Surrogate-model predictions

Within estimated HSE06, a pair made of a substitutional niobium impurity at the hafnium site and a substitutional titanium impurity at the hafnium site in baddeleyite-type HfO<sub>2</sub> is found to have a pairing energy (Nb<sub>Hf</sub><sup>+</sup> + Ti<sub>Hf</sub><sup>+</sup> ⇌ (Nb<sub>Hf</sub>–Ti<sub>Hf</sub>)<sup>2+</sup>, energy released on pairing) of -0.1 eV.
A pair made of a vacant oxygen site and copper at an interstitial site in α-quartz SiO<sub>2</sub> was studied in ML-predicted HSE06, where its pairing energy (Va<sub>O</sub><sup>0</sup> + Cu<sub>i</sub><sup>0</sup> ⇌ (Va<sub>O</sub>–Cu<sub>i</sub>)<sup>0</sup>, energy released on pairing) equals 1.78 eV.